Formula, Functional, Result
Pm-3m KTaO3(100) on F-43m AlAs(110), ML-r²SCAN+rVV10 with HSE06 band edges, band offset VBM(KTaO3) − VBM(AlAs) -3.02 eV
CdSe(110) (F-43m)/La2O3(0001) (P-3m1), ML-r²SCAN+rVV10 with HSE06 band edges, band offset VBM(CdSe) − VBM(La2O3) 1.06 eV
MgCl2(0001) (P-3m1)/Sr2Ta2O7(010) (Cmcm), ML-r²SCAN+rVV10 with HSE06 band edges, band offset VBM(MgCl2) − VBM(Sr2Ta2O7) -1.66 eV
P63/mmc AgAlO2(10-10) on Fdd2 PtF4(100), ML-r²SCAN+rVV10 with HSE06 band edges, band offset VBM(AgAlO2) − VBM(PtF4) 0.96 eV